CeTi2O6 (Pbcn), (110) surface / ML-r2SCAN+rVV10 / E_vac − E_VBM: 7.3 eV
CrAlSe₃ (Cmc2₁, No. 36), (001)-oriented surface / ML-r2SCAN+rVV10 / E_vac − E_VBM: 5.9 eV
TlNdSe2 (R-3m), (0001) surface / ML-r2SCAN+rVV10 (remark: 4f levels left out) / E_vac − E_VBM: 4.4 eV
W₄HfTe₈ (F4̄3m, No. 216), (331)-oriented surface / ML-DFT-r2SCAN / E_vac − E_VBM: 4.6 eV